Estimated by a model fitted to DFT

I41md NbP(103) on Pnma Ca2Si(100) / ML-predicted r2SCAN+rVV10 (remark: this method failed a lab check: work of separation) / work of separation: 1.4 J/m^2
film of ScAl3(111) on Li2PdO2(001) / ML-predicted r2SCAN+rVV10 (remark: this method failed a lab check: work of separation) / work of separation: 1.5 J/m^2
film of NiB(010) on ZrMo2(100) / ML-predicted r2SCAN+rVV10 / work of separation: 4 J/m^2
Al(001) on top of LiGaO2(010) (β-NaFeO2 structure) / ML-predicted r2SCAN+rVV10 (remark: this method failed a lab check: a work of adhesion's change between two substrates) / work of separation: 1.7 J/m^2
film of Nb(111) on Ti3InN(111) / ML-predicted r2SCAN+rVV10 / work of separation: 3.6 J/m^2
film of Nb3Ge(111) on Bi3Se4(0001) / ML-predicted r2SCAN+rVV10 / work of separation: 2.9 J/m^2
Ia-3 Pr2O3(110) on P-4m2 Ga2AsP(100) [zincblende (110)] / ML-predicted r2SCAN+rVV10 / work of separation: 1.5 J/m^2
film of Dy(0001) on Nb2AlC(0001) / ML-predicted r2SCAN+rVV10 / work of separation: 3.5 J/m^2
film of V8N(100) on BiInO3(010) / ML-predicted r2SCAN+rVV10 (remark: this method failed a lab check: work of separation) / work of separation: 4 J/m^2
film of YNbO4(22-1) on BiI3(0001) / ML-predicted r2SCAN+rVV10 / work of separation: 0.3 J/m^2
film of Y2BiO2(103) on Sr4As2O(101) / ML-predicted r2SCAN+rVV10 (remark: this method failed a lab check: work of separation) / work of separation: 0.8 J/m^2
film of TiH2(101) on DyH2(111) / ML-predicted r2SCAN+rVV10 / work of separation: 1.7 J/m^2
film of Co2FeAl(111) on Ti(0001) / ML-predicted r2SCAN+rVV10 / work of separation: 5.3 J/m^2
film of Zr(10-10) on TbMg(111) / ML-predicted r2SCAN+rVV10 / work of separation: 2.4 J/m^2
film of LiPd(10-10) on MoB2(10-14) / ML-predicted r2SCAN+rVV10 / work of separation: 3.1 J/m^2
film of CoGa(110) on V3S(110) / ML-predicted r2SCAN+rVV10 / work of separation: 3.1 J/m^2
film of Au(110) on InBi(001) / ML-predicted r2SCAN+rVV10 / work of separation: 1.3 J/m^2
film of HfB2(0001) on Na2Se(111) / ML-predicted r2SCAN+rVV10 (remark: this method failed a lab check: work of separation) / work of separation: 1.1 J/m^2
film of CuPN2(100) on CaI2(0001) / ML-predicted r2SCAN+rVV10 / work of separation: 0.4 J/m^2
P4/mmm FePd(101) on Fm-3m Rh2P(111) / ML-predicted r2SCAN+rVV10 / work of separation: 3 J/m^2
Fm-3m KF(100) on I4/mmm Pr2O2Te(101) / ML-predicted r2SCAN+rVV10 / work of separation: 0.6 J/m^2
F-43m GaP(100) on I-4 Cu2ZnSnS4(001) / ML-predicted r2SCAN+rVV10 / work of separation: 1.5 J/m^2
film of YB2(10-11) on YH2(111) / ML-predicted r2SCAN+rVV10 / work of separation: 1.8 J/m^2
film of Nb6C5(11-1) on hexagonal GaN(10-10) / ML-predicted r2SCAN+rVV10 (remark: this method failed a lab check: work of separation) / work of separation: 3.2 J/m^2
film of β-W(110) on Ta6S(001) / ML-predicted r2SCAN+rVV10 / work of separation: 6.4 J/m^2
film of KF(100) on GaP(110) / ML-predicted r2SCAN+rVV10 / work of separation: 0.3 J/m^2
Ti(0001) on top of Si-terminated RuSi(111) (caesium chloride structure) / ML-predicted r2SCAN+rVV10 (remark: this method has passed no lab check, and failed one on pairs that react) / work of separation: 4.3 J/m^2
film of CaMg2Bi2(0001) on trigonal SiO2(01-11) / ML-predicted r2SCAN+rVV10 / work of separation: 1.6 J/m^2
film of V3Sn(110) on PtGe2(110) / ML-predicted r2SCAN+rVV10 / work of separation: 4.4 J/m^2
film of TiW(110) [bcc (110)] on NiB(010) / ML-predicted r2SCAN+rVV10 / work of separation: 4.4 J/m^2
film of TiW(111) [bcc (111)] on Zr3Al3C5(0001) / ML-predicted r2SCAN+rVV10 / work of separation: 3.3 J/m^2
film of Pt6Si5(001) on SrSn(001) / ML-predicted r2SCAN+rVV10 / work of separation: 2 J/m^2